Al2O3 covered by crystalline MoLuN2, interfacial oxygen 2 nm⁻² was studied in ML-r²SCAN (remark: a learned potential made the glass), where its unrelaxed work of separation equals 3.36 J/m2.